Estimated by a model fitted to DFT

formula & symmetry & case & theory & remark & double donor level (+/2+) above E$_{v}$ [eV] \\
\hline
polar orthorhombic hafnia & Pca2$_{1}$, No. 29 & Sc$_\text{Hf}$–N$_\text{O}$ pair & ML-HSE06 & shallow levels aren't counted & 1.9 \\